Estimated by a model fitted to DFT

cubic LaH₂ (111) on hexagonal TaSi₂ (0001) by estimated r2SCAN+rVV10 → ideal work of separation (W_sep) 2.31 J/m^2
Fm-3m LaH2(110) on Fm-3m PtSn2(111) by estimated r2SCAN+rVV10 → ideal work of separation (W_sep) 1.44 J/m^2
orthorhombic Cu₃Al (001) on tetragonal CaMoO₄ (112) by estimated r2SCAN+rVV10 (remark: this method failed a lab check: work of separation) → ideal work of separation (W_sep) 0.76 J/m^2
tetragonal NbGa₃ (101) on cubic TbZn (100) by estimated r2SCAN+rVV10 → ideal work of separation (W_sep) 3.24 J/m^2
rhombohedral Bi (011̄2) on orthorhombic RuB₂ (110) by estimated r2SCAN+rVV10 → ideal work of separation (W_sep) 1.69 J/m^2
Fd-3m TiW(110) [bcc (110)] on Pm-3m VIr3(110) by estimated r2SCAN+rVV10 → ideal work of separation (W_sep) 5.76 J/m^2
cubic Rh₂P (111) on cubic RbCl (100) by estimated r2SCAN+rVV10 (remark: this method failed a lab check: work of separation) → ideal work of separation (W_sep) 0.47 J/m^2
Pd (111) on a baddeleyite-type ZrO₂ (001) substrate by estimated r2SCAN+rVV10 (remark: this method failed a lab check: a work of adhesion's change between two substrates) → separation work 1.37 J/m^2
cubic Au (100) on trigonal Ni₂In₃ (011̄1) by estimated r2SCAN+rVV10 → ideal work of separation (W_sep) 2.23 J/m^2
orthorhombic NiSi (001) on tetragonal TiGa₃ (112) by estimated r2SCAN+rVV10 → ideal work of separation (W_sep) 2.65 J/m^2
rhombohedral PtTe (0001) on hexagonal Sc₅Si₃ (0001) by estimated r2SCAN+rVV10 → ideal work of separation (W_sep) 1.86 J/m^2
cubic YSb (100) on cubic V (110) by estimated r2SCAN+rVV10 → ideal work of separation (W_sep) 2.58 J/m^2
tetragonal CuAl₂ (101) on cubic ZrC (100) by estimated r2SCAN+rVV10 → ideal work of separation (W_sep) 2.45 J/m^2
cubic YZn (110) on rhombohedral GaF₃ (101̄4) by estimated r2SCAN+rVV10 (remark: this method failed a lab check: work of separation) → ideal work of separation (W_sep) 2.97 J/m^2
cubic ScRh₃ (100) on cubic Xe (100) by estimated r2SCAN+rVV10 (remark: this method failed a lab check: work of separation) → ideal work of separation (W_sep) 0.31 J/m^2
Fm-3m Cu(111) on Pm-3m LaSn3(110) by estimated r2SCAN+rVV10 → ideal work of separation (W_sep) 1.96 J/m^2